Machine-learning estimates, not calculations

At the surrogate r²SCAN+rVV10 level, a film of ZrSi(010) on AlB2(0001) shows a work of interfacial separation of 2.99 J m-2.
According to surrogate r²SCAN+rVV10, a film of α-W(100) on TiSi2(010) (Cmcm) has a work of interfacial separation of 5.13 J m-2.
At the surrogate r²SCAN+rVV10 level, a film of LaMg2(100) on ZrTe(10-10) shows a work of interfacial separation of 1.29 J m-2.
According to surrogate r²SCAN+rVV10, Sc(0001) on a Mo2C(110) (ζ-Fe2N type) substrate (remark: this method has passed no lab check, and failed one on pairs that react) has a work of separation (WoS) of 4.02 J m-2.
At the surrogate r²SCAN+rVV10 level, Fm-3m HfC(100) on Pm-3n Cr3Si(100) shows a work of interfacial separation of 3.84 J m-2.
At the surrogate r²SCAN+rVV10 level, a film of Ta3Al2C(110) on CuInSe2(110) (remark: this method failed a lab check: work of separation) shows a work of interfacial separation of 2.22 J m-2.
According to surrogate r²SCAN+rVV10, a film of ZrGe(110) on SmRh(110) has a work of interfacial separation of 2.49 J m-2.
According to surrogate r²SCAN+rVV10, a film of Nb3Se4(10-10) on Fe(110) has a work of interfacial separation of 1.99 J m-2.
According to surrogate r²SCAN+rVV10, a film of Ag3PO4(110) on LaInO3(001) has a work of interfacial separation of 1.26 J m-2.
According to surrogate r²SCAN+rVV10, a film of Ir2Si(001) on MgPd(110) has a work of interfacial separation of 3.11 J m-2.
At the surrogate r²SCAN+rVV10 level, a film of Li2CeN2(0001) on SiC2N4(111) shows a work of interfacial separation of 1.47 J m-2.
At the surrogate r²SCAN+rVV10 level, a film of YIr2(110) on orthorhombic BiVO4(010) (remark: this method failed a lab check: work of separation) shows a work of interfacial separation of 2.33 J m-2.
At the surrogate r²SCAN+rVV10 level, a film of Rh(100) on Ga(001) shows a work of interfacial separation of 4.33 J m-2.
According to surrogate r²SCAN+rVV10, a film of YMg(110) on Ag3Sn(100) has a work of interfacial separation of 2.19 J m-2.
At the surrogate r²SCAN+rVV10 level, a film of Y2C3(100) on Bi2OS2(001) (remark: this method failed a lab check: work of separation) shows a work of interfacial separation of 1.93 J m-2.
According to surrogate r²SCAN+rVV10, a film of ZrSi2(001) on AlB2-type YSi2(11-20) has a work of interfacial separation of 1.65 J m-2.
At the surrogate r²SCAN+rVV10 level, P63/mcm Hf5Al3N(0001) on Fm-3m CaF2(111) (remark: this method failed a lab check: work of separation) shows a work of interfacial separation of 1.15 J m-2.
According to surrogate r²SCAN+rVV10, a film of ZrRh3(110) on YPt2(110) has a work of interfacial separation of 4.37 J m-2.
At the surrogate r²SCAN+rVV10 level, a film of Nb4O5(201) on cubic C(111) (remark: this method failed a lab check: work of separation) shows a work of interfacial separation of 4.16 J m-2.
According to surrogate r²SCAN+rVV10, I41/amd Mo2N(001) on Pnnm PtGe2(110) has a work of interfacial separation of 2.61 J m-2.
According to surrogate r²SCAN+rVV10, a film of Sn(100) on FeAl6(100) has a work of interfacial separation of 1.29 J m-2.
According to surrogate r²SCAN+rVV10, R-3m TlErS2(0001) on I4/mmm La2O2Te(101) has a work of interfacial separation of 0.63 J m-2.
According to surrogate r²SCAN+rVV10, Pm-3m ThRh3(110) on Pm-3m ZrRu(100) has a work of interfacial separation of 5.22 J m-2.
According to surrogate r²SCAN+rVV10, P4/mmm TiAlN2(110) [rock salt (100)] on F-43m GaSb(100) (remark: this method failed a lab check: work of separation) has a work of interfacial separation of 1.38 J m-2.